CaAl₂As₂O₇ (space group R32, rhombohedral); ML-r²SCAN; ωLO,max at Γ: 1030 cm⁻¹